Surrogate-model predictions

Fd-3m LiGa (111)/Pm-3m Sc3InN (111) junction by ML-r2SCAN+rVV10 → ideal work of separation (W_sep) 1.63 J/m^2
Ti-terminated Mn5Si3-type Ti5Si3 (0001)–Be (0001) interface by ML-r2SCAN+rVV10 (remark: this method has passed no lab check, and failed one on pairs that react) → separation work 3.1 J/m^2
Pm-3m SrTl (110)/P6/mmm YSi2 (10-10) junction by ML-r2SCAN+rVV10 → ideal work of separation (W_sep) 1.49 J/m^2
P-3m1 CaZn2As2 (10-11)/Pna2_1 ZnSiN2 (100) junction by ML-r2SCAN+rVV10 → ideal work of separation (W_sep) 1.18 J/m^2
Fm-3m Na2Te (111)/R-3m Ba3V2O8 (0001) junction by ML-r2SCAN+rVV10 → ideal work of separation (W_sep) 0.62 J/m^2
Fd-3m HfW2 (100)/Im-3m Nb (110) junction by ML-r2SCAN+rVV10 → ideal work of separation (W_sep) 4.53 J/m^2
Pm-3n V3Sn(111) on Fm-3m K2PdCl6(111) by ML-r2SCAN+rVV10 (remark: this method failed a lab check: work of separation) → ideal work of separation (W_sep) 2.25 J/m^2
Fm-3m Pb (111)/Pbcn Mo2C (101) junction by ML-r2SCAN+rVV10 → ideal work of separation (W_sep) 2.39 J/m^2